Machine-learning estimates, not calculations

{"compound": "silicon", "system": "Pd on Si's site next to interstitial K", "method": "ML-HSE06", "remark": "shallow levels aren't counted", "position of the +1/0 level above the VBM [eV]": 0.54}
{"compound": "beta-Si3N4", "system": "Ti atom occupying a Si site paired with Ti substituting for Si", "method": "ML-estimated HSE06", "remark": "shallow levels aren't counted", "-1/-2 level, VBM-referenced [eV]": 4.19}
{"compound": "α-Al2O3", "system": "1NN complex of the Li_Al substitutional defect with Ge substituting for Al", "method": "ML-HSE06", "remark": "shallow levels aren't counted", "transition level above valence band (+1/0) [eV]": 0.85}
{"compound": "alpha-GaN", "system": "single Na atom replacing Ga with Be at a site normally held by Ga as its nearest neighbour", "method": "estimated HSE06", "neutral complex dissociation energy [eV]": 1.23}
{"compound": "2H-WSe2", "space_group": "P63/mmc", "system": "Ta_W-Zr_W complex", "method": "estimated HSE06", "binding energy with the Fermi level at the conduction band's bottom [eV]": -0.97}
{"compound": "hexagonal La2O3", "system": "nearest-neighbour configuration of one Cl atom in place of a host O atom and Mn at a site normally held by La", "method": "ML-predicted HSE06", "charge-conserving binding energy for Cl_O(+1) + Mn_La(+1) → Cl_O–Mn_La(+2) [eV]": 0.68}
{"compound": "monoclinic ZrO2", "system": "Cd at a site normally held by Zr and an extra H atom between lattice sites side by side", "method": "ML-HSE06", "binding energy for all-neutral constituents [eV]": 4.56}
{"compound": "germanium", "system": "Ag_Ge-Ga_Ge complex", "method": "estimated HSE06", "remark": "shallow levels aren't counted", "E_C − ε(0/-1) [eV]": 0.58}
{"compound": "MgO", "space_group": "Fm-3m", "system": "nearest-neighbor pair of an extra, interstitial manganese atom and a Nb_Mg substitution", "method": "ML-estimated HSE06", "remark": "shallow levels aren't counted", "+1/0 ionization level above the VBM [eV]": 5.09}
{"compound": "4H-SiC", "space_group": "P63mc", "system": "Sb on C's site next to vanadium (V, which isn't a vacancy) on Si's site", "method": "ML-predicted HSE06", "remark": "shallow levels aren't counted", "charge-state transition level (+/0) referenced to the VBM [eV]": 1.59}
{"compound": "β-Ga2O3", "space_group": "C2/m", "system": "nearest-neighbour configuration of a single Al atom replacing Ga and Cd substituting for Ga", "method": "estimated HSE06", "binding energy (positive if they attract) (Al_Ga(0) + Cd_Ga(+1) → Al_Ga–Cd_Ga(+1)) [eV]": 0.08}
{"compound": "zinc-blende BN", "system": "Sn replacing a B atom paired with interstitial B", "method": "estimated HSE06", "remark": "shallow levels aren't counted", "transition level above valence band (0/-1) [eV]": 4.72}